| formula | space group | system | method | E_surf [J/m²] |
|---|---|---|---|---|
| trigonal Sc₃SeS₂ | P3̄m1, trigonal | (011̄2) surface plane | ML-r²SCAN | 0.53 |
| monoclinic Ge₃SeS₂N₂ | Cc, monoclinic | (010) surface plane | ML-r²SCAN | 0.75 |